formula	symmetry	method	absorption of a small sphere in water (400 to 700 nm) [μm²/μm³]
RuCo4FeMn6	P-31m	ML-r²SCAN	9.8
InMn6W	P4/mmm	ML-r²SCAN	12.8
Cr3TiEuAs5	R-3m	ML-r²SCAN	12.6
GaNi5Te2	I4/mmm	ML-r2SCAN+rVV10	20.5